Estimates, from a fitted model

Each compound, then its ML-estimated bulk modulus [gigapascals]
Ru3Cs = 59
FeCr8 = 190
Ca3W2O7 = 140
SbS2 = 29
Mo3Pt2O = 320
R-3c Mo15Al2Se19 = 49
ordered Ba0.8Sr0.2F2 = 60
Ba0.95Pb0.05Br2 = 25